tetragonal Co1 La4 Pt1 (No. 119) was studied in ML-DFT (r2SCAN), where its shear elastic modulus equals 11.4 GPa. monoclinic C9H5BrO2 (No. 4) was studied in ML-r2SCAN+rVV10, where its shear elastic modulus equals 5.6 GPa.